Estimates from a network trained on simulations for materials that may not exist:

Zr3TiO8 (space group Amm2), (001) surface by ML-r2SCAN -> VBM depth below vacuum 7.6 eV
KInTe2(1 1 2) (space group I4/mcm) by ML-r2SCAN -> VBM depth below vacuum 5.1 eV
NaCeSe2(0001) (space group R-3m) by ML-r2SCAN -> VBM depth below vacuum 2.3 eV
Zr4Sc6Ge2O21(1 1 0) (space group I4mm) by ML-r2SCAN -> VBM depth below vacuum 6.8 eV
LiTaS2(10-10) (space group P63/mmc) by ML-r2SCAN -> VBM depth below vacuum 3.8 eV
ZnBeGe2N4(0 1 0) (space group Pc) by ML-r²SCAN+rVV10 -> VBM depth below vacuum 5.8 eV
pyrochlore Ca2Ru2O7(1 1 0) by ML-r²SCAN+rVV10 -> VBM depth below vacuum 5.1 eV
Bi2OS2(1 0 0) (space group C2/m) by ML-r²SCAN+rVV10 -> VBM depth below vacuum 5.5 eV
lanthanum(III) selenide(1 0 0) (space group Fddd) by ML-r²SCAN+rVV10 -> VBM depth below vacuum 5.3 eV
Mg2PtNbO5Br (space group P-1), (-113) surface by ML-r2SCAN -> VBM depth below vacuum 5.6 eV
nickel tungstate(1 1 -1) (space group P-1) by ML-r²SCAN+rVV10 -> VBM depth below vacuum 7.1 eV
Mn(B2H4)(CdO4) (space group Pccn), (0 3 2) facet by ML-r2SCAN -> VBM depth below vacuum 5.1 eV
HgMg2Te2O(1 1 0) (space group Cmc21) by ML-r²SCAN+rVV10 -> VBM depth below vacuum 5.7 eV
Li6Sr2HgO6(10-11) (space group R-3) by ML-r2SCAN -> VBM depth below vacuum 3.8 eV
Al6VO8(1 1 0) (space group I422) by ML-r2SCAN -> VBM depth below vacuum 3.8 eV
K5TiAs3(1 0 0) (space group C2/c) by ML-r2SCAN -> VBM depth below vacuum 2.1 eV